# Predictions of a model fitted to DFT (not first-principles results)

With an ML model of the study of a defect (r2SCAN, against HSE06's band edges), we obtain for potassium at the magnesium position in rubidium calcium magnesium arsenide (Rb4Ca3Mg4As6) (P4/mmm, No. 123) (remark: further charges may be stable) a defect formation energy (DFE) with EF at the center of the band gap, under defect-favoring growth conditions of 0.86 eV.
With an ML model of a dielectric-dependent hybrid + SOC, we obtain for the junction between β-(AlxGa1−x)2O3 (x = 0.125) and β-Ga2O3 grown on β-Al0.5In0.5GaO3(001) (remark: this method failed a lab check) a band offset VBM(β-Al0.25Ga1.75O3) − VBM(β-Ga2O3) of 0.01 eV.
With an ML model of a dielectric-dependent hybrid + SOC, we obtain for the junction between CaxPb1−xSnO3 (x = 0.5) and Ca0.5Pb0.5Hf0.25Ge0.75O3 grown on Sr0.5Pb0.5Zr0.25Ti0.75O3(001) (remark: this method failed a lab check) a band offset VBM(Ca0.5Pb0.5SnO3) − VBM(Ca0.5Pb0.5Hf0.25Ge0.75O3) of -0.20 eV.
With ML-r2SCAN+rVV10, we obtain for lithium silver chloride (LiAgCl4) (C2/c, No. 15) a mh* of 2.63 m0.
With ML-r2SCAN+rVV10, we obtain for CuPb3O4 (P-1) a predicted E_gap of 1.30 eV.
With ML-r2SCAN+rVV10 with HSE06 band edges, we obtain for lithium at the mercury position in rubidium mercury plutonium selenide (RbHgPuSe3) (Cmcm, No. 63) (remark: further charges may be stable) a transition level ε(-/0) measured from the VBM of 0.26 eV.
With ML-r2SCAN with hybrid band edges, we obtain for amorphous Ti0.7Si0.3O2 on monolayer MoS2 (remark: a learned potential made the glass; this method failed a lab check) a band offset CBM(Ti0.7Si0.3O2) − CBM(MoS2) of 0.89 eV.
With ML-HSE06, we obtain for Ba2Ca6TiCrAsO14 (P21/m, No. 11) a predicted E_gap of 3.48 eV.
Calculations on (HfO2)0.604(Al2O3)0.183(TiO2)0.213 glass with ML-r2SCAN (remark: a learned potential made the glass) yield a dielectric constant κ (static) of 17.3.
Calculations on the (10-10) facet of zirconium silicide (Zr10Si7) (P-31m, No. 162) with ML-r2SCAN yield a workfunction of 4.38 eV.
With an ML model of a dielectric-dependent hybrid + SOC, we obtain for the junction between β-(InxGa1−x)2O3 (x = 0.125) and β-Al0.75In0.5Ga0.75O3 grown on β-Al0.25Ga1.75O3(001) (remark: this method failed a lab check) a band offset VBM(β-In0.25Ga1.75O3) − VBM(β-Al0.75In0.5Ga0.75O3) of -0.11 eV.
With an ML model of a learned potential, we obtain for Si0.61Mg0.39O1.151N0.306 glass a ρ of 2.68 g cm⁻³.
Calculations on rhodium hafnium sulfide (RhHf2S4) (P3m1, No. 156) with ML-r2SCAN yield a predicted E_gap of 0.00 eV.
With ML-r2SCAN, we obtain for CuSiTeO6 (C2/c, No. 15) (remark: without LO-TO splitting) a highest-frequency Γ mode without LO–TO splitting of 802 cm-1.
Calculations on the Cs-In-Cu compound CsIn3Cu8 (P3, No. 143) with ML-r2SCAN+rVV10 yield a K0 of 40.3 GPa.
With an ML model of a dielectric-dependent hybrid + SOC, we obtain for Ba0.5Sr0.5Hf0.25Ti0.75O3/Ca0.5Pb0.5Sn0.5Ti0.5O3 on SrTiO3(001) (remark: this method failed a lab check) a band offset CBM(Ca0.5Pb0.5Sn0.5Ti0.5O3) − CBM(Ba0.5Sr0.5Hf0.25Ti0.75O3) of 0.97 eV.